# A fitted model's guesses for possibly hypothetical materials

| Crystal | Method | Remark | Work of separation [J m⁻²] |
|---|---|---|---|
| cubic TaC(100)/tetragonal NbRu(101) interface, fit 2 | ML-r2SCAN+rVV10 | this method failed a lab check | 3.57 |
| orthorhombic Ga(100)/hexagonal WSe2(0001) interface | ML-r2SCAN+rVV10 | this method failed a lab check | 0.37 |